# Approximate values from a learned model for materials that may not exist

## CuTi₄Zr [P4/mmm, tetragonal]
ML-r²SCAN results
compression modulus: 112 GPa

## KLiSn2Te3 [C2/c]
ML-r²SCAN results
compression modulus: 19.2 GPa